| crystal | space group | case | theory | remark | result |
|---|---|---|---|---|---|
| In/CdZnTe2(001) | - | - | ML-DFT-r2SCAN | - | interface energy 0.05 J/m² |
| Sr2SiO4(001) slab | Fddd | from the bulk band edges | ML-DFT-HSE06 | - | ionization potential 7.03 eV |
| Y5SeS4 | C2/m | - | ML-DFT-r2SCAN | - | resistivity at 300 K 38.5 μΩ cm |
| MgP2 | P43212 | Sb_P | ML-DD-RSH-CAM | further charges may be stable | transition level above valence band (+1/0) 0.32 eV |
| amorphous P17Sb8S75 | - | - | ML-DFT-r2SCAN | a learned potential made the glass | static dielectric constant 8.4 |
| K4InY3O8 | R-3m | - | ML-DFT-r2SCAN | - | hole mass 2.52 m_e |
| ZnS1−xSex (x = 0.875)–MgSe heterointerface, (001) orientation, at the in-plane lattice constant of GaAs | - | - | ML-HSE06+SOC | this method failed a lab check | hole barrier from the first layer into the second 0.74 eV |
| PbSe | Fm-3m | Tl_Pb | ML-DD-RSH-CAM | further charges may be stable | transition level above valence band (0/-1) 0.00 eV |
| Ga6Sb3P3S17(1-11) slab | P-1 | from the bulk band edges | ML-r²SCAN+rVV10 | - | ionization potential 6.10 eV |
| V3Si/ZnO(000-1) | - | - | ML-DFT-r2SCAN | - | interface energy -1.26 J/m² |
| SrMoO4(001) slab | I41/a | - | ML-DFT-r2SCAN | - | surface energy 0.53 J/m² |
| Im-3m Na(110) contact to Pnnm In4Te3(010) | - | - | ML-r²SCAN+rVV10 with HSE06 band edges | this method failed a lab check | electron barrier -0.08 eV |
| Sr8ScAl3P12O44 | P4nc | - | ML-r²SCAN+U | - | mean electron mass 2.06 electron masses |
| V(110) in contact with MnP-type PtSi(111) | - | - | ML-r²SCAN+rVV10 | this method failed a lab check | work of separation 4.25 J/m² |
| a-Cu-W-Al (42 at.% W and 13 at.% Al, balance Cu) | - | - | ML-DFT-r2SCAN | a learned potential made the glass | density 12.98 g/cm³ |
| Er3O2F5 | Pnma | - | ML-DFT-r2SCAN | - | static permittivity 11.9 |